# Estimates from a network trained on simulations for materials that may not exist (not first-principles results)

* Sc2MnPt12W [P4/mmm]: ML-HSE estimated band gap 0.00 eV
* rhombohedral nickel stannate [R-3, No. 148]: ML-r²SCAN electronic permittivity by r2SCAN 4.53